Machine-learning estimates, not calculations

| Formula | Functional | Remark | Work of separation [J/m²] |
|---|---|---|---|
| Pm-3m HfRu(110) grown on Cmce P(010) | ML-estimated r2SCAN+rVV10 | this method failed a lab check: work of separation | 2.45 |
| Rh(111) on Bi2O3(−101) (bismite structure) | ML-estimated r2SCAN+rVV10 | this method failed a lab check: a work of adhesion's change between two substrates | 1.15 |
| P63/mmc Ho(0001) grown on R-3m RbHoSe2(10-14) | ML-estimated r2SCAN+rVV10 | this method failed a lab check: work of separation | 1.22 |
| Im-3m W(111) grown on Fd-3m Ti2C(111) | ML-estimated r2SCAN+rVV10 | - | 4.63 |
| Fm-3m Ir2P(110) grown on Pa-3 RuS2(100) | ML-estimated r2SCAN+rVV10 | this method failed a lab check: work of separation | 2.25 |
| Fm-3m Pb(100) grown on Fm-3m HfB12(100) | ML-estimated r2SCAN+rVV10 | - | 1.75 |
| C2/m NbTe2(10-1) grown on Fm-3m HfN(100) | ML-estimated r2SCAN+rVV10 | - | 1.05 |
| Pm-3m LaCd(110) grown on Pm-3n Nb3Sn(110) | ML-estimated r2SCAN+rVV10 | - | 2.88 |
| P-3m1 Ta2C(01-11) on R-3m MoB2(10-11) | ML-estimated r2SCAN+rVV10 | - | 4.67 |
| Cmcm ScGe(111) grown on P63/mmc La(0001) | ML-estimated r2SCAN+rVV10 | - | 2.02 |
| P63/mmc Zr(0001) grown on Fm-3m LaTe(100) | ML-estimated r2SCAN+rVV10 | - | 1.75 |
| C2/c Bi2Ti4O11(201) on R-3m MgAl2Se4(0001) | ML-estimated r2SCAN+rVV10 | - | 0.26 |
| P6322 Ni3N(0001) grown on Fdd2 PtF4(010) | ML-estimated r2SCAN+rVV10 | this method failed a lab check: work of separation | 3.08 |
| Fm-3m Cu(111) grown on P21/m PbTi3O7(001) | ML-estimated r2SCAN+rVV10 | this method failed a lab check: work of separation | 1.05 |
| Pnma SrNbO3(010) grown on I-4 ZnGa2Se4(001) | ML-estimated r2SCAN+rVV10 | this method failed a lab check: work of separation | 1.8 |
| P-6m2 NbN(10-10) on Fd-3m TiW(100) [bcc (100)] | ML-estimated r2SCAN+rVV10 | - | 3.69 |